## orthorhombic Ca1 K2 Rh1 [Immm, no. 71]
ML-r2SCAN+rVV10 results
plasma energy: 3.04 eV

## tetragonal Nb1 Ru5 Zr4 [P4/mmm, no. 123]
ML-DFT-r2SCAN results
plasma energy: 4.01 eV